Values estimated by a neural network for possibly hypothetical materials (not calculations)

According to ML-r2SCAN, Gd3LiSiS7 (space group P6_3, hexagonal) (at 300 K) has a lattice thermal conductivity of 2.16 W/(m K).